Machine-learning estimates for known or invented materials (not calculations):

[ML-r²SCAN] YTe₂S (space group P3̄m1): bulk resistivity at room temperature = 39.9 uOhm cm
[ML-r²SCAN] scandium titanium nitride (Sc₂Ti₃N) (space group P3̄m1): bulk resistivity at room temperature = 130 uOhm cm
[ML-r²SCAN] CuGeS₃ (space group P2₁/m): bulk resistivity at room temperature = 60 uOhm cm
[ML-GGA-PBEsol] EuPd2Pt2 (space group I4/mmm): bulk resistivity at room temperature = 21.4 uOhm cm
[ML-r²SCAN] Pd2CrSe4 (space group P4122): bulk resistivity at room temperature = 99 uOhm cm
[ML-GGA-PBEsol] intermetallic La₃Pb (space group P2/c): bulk resistivity at room temperature = 180 uOhm cm
[ML-r²SCAN] YRu₂CP (space group Immm): bulk resistivity at room temperature = 26.3 uOhm cm
[ML-r²SCAN] nickel boride (Ni₅B₃) (space group I4/mcm): bulk resistivity at room temperature = 28.9 uOhm cm
[ML-GGA-PBEsol] Au5Ge (space group Cmmm): bulk resistivity at room temperature = 19.6 uOhm cm
[ML-r²SCAN] silver chromium oxide (AgCr₂O₄) (space group Fd3̄m): bulk resistivity at room temperature = 96 uOhm cm
[ML-r²SCAN] Tc₃SiC (space group Cmcm): bulk resistivity at room temperature = 62 uOhm cm
[ML-PBEsol with spin–orbit coupling] Sc20Sb16Te3Pt (space group P2/c): bulk resistivity at room temperature = 36.6 uOhm cm
[ML-r²SCAN] magnesium palladium arsenide (MgPd₅As) (space group P4/mmm): bulk resistivity at room temperature = 9.6 uOhm cm
[ML-GGA-PBEsol] intermetallic FeCo₄In₃ (space group R3̄m): bulk resistivity at room temperature = 22.2 uOhm cm
[ML-r²SCAN] lanthanum monosilicide (space group Cmcm): bulk resistivity at room temperature = 51 uOhm cm
[ML-PBEsol with spin–orbit coupling] intermetallic SrHg₂Au (space group P3̄1m): bulk resistivity at room temperature = 33.7 uOhm cm
[ML-r²SCAN] copper tin sulfide (CuSn₂S₄) (space group Fd3̄m): bulk resistivity at room temperature = 71 uOhm cm
[ML-r²SCAN] iridium germanide (IrGe₂) (space group Fm3̄m): bulk resistivity at room temperature = 30.1 uOhm cm
[ML-r²SCAN] intermetallic SrLaSn₄ (space group I4̄m2): bulk resistivity at room temperature = 61 uOhm cm
[ML-r²SCAN] Ca3MgN2 (space group C2/m): bulk resistivity at room temperature = 14.9 uOhm cm
[ML-r²SCAN] Sr4Cd2N (space group I41/amd): bulk resistivity at room temperature = 68 uOhm cm
[ML-r²SCAN] ZnIn2CoPd (space group P6/mmm): bulk resistivity at room temperature = 19.3 uOhm cm
[ML-r²SCAN] Zr₃FeB₃OsRu (space group P4mm): bulk resistivity at room temperature = 28.7 uOhm cm
[ML-PBEsol with spin–orbit coupling] intermetallic YAu₈Ga₂ (space group P3̄1m): bulk resistivity at room temperature = 27.0 uOhm cm